Surrogate-model predictions

Compound & Case & Functional & Pairing energy for neutral pair from neutral constituents (energy cost of separating the pair) [eV] \\
\hline
monoclinic HfO$_2$ & pair made of a Ni substitutional on Hf and a Ti substitutional on Hf & ML-predicted HSE06 hybrid DFT & 0.2 \\